Approximate values from a learned model for materials that may not exist

1. Ag5 Ga2 In1 (space group Immm): ML-r²SCAN bare plasma frequency ωpl 6.92 eV
2. Ga2 Pt3 Y1 (space group P6₃/mmc): ML-r²SCAN bare plasma frequency ωpl 4.97 eV
3. Al3 C3 La1 (space group P6₃/mmc): ML-r²SCAN bare plasma frequency ωpl 0.84 eV
4. Bi1 Ga3 (space group Pm-3m): ML-r²SCAN bare plasma frequency ωpl 9.20 eV
5. Pt2 Sr1 Ta1 Ti1 (space group Pmm2): ML-r²SCAN bare plasma frequency ωpl 3.06 eV
6. CoRh5Ir4 (space group P4/mmm): ML-r²SCAN bare plasma frequency ωpl 6.77 eV
7. TaTiMnFe (space group Fm-3m): ML-r²SCAN bare plasma frequency ωpl 3.54 eV
8. P6 Pd5 Sc4 Zn1 (space group Immm): ML-r²SCAN bare plasma frequency ωpl 2.36 eV
9. Al2 Cu10 Sc2 Zn3 Zr4 (space group P6₃/mmc): ML-r2SCAN, from the Fermi surface mean intraband plasma frequency 2.79 eV
10. Dy1 Ga1 Pd6 (space group P4/mmm): ML-r²SCAN bare plasma frequency ωpl 3.92 eV
11. SbIn6Ga2 (space group C2/m): ML-r²SCAN bare plasma frequency ωpl 6.20 eV
12. Ba2 Bi4 In2 Sc1 (space group C2/m): ML-r2SCAN+rVV10 bare plasma frequency ωpl 3.00 eV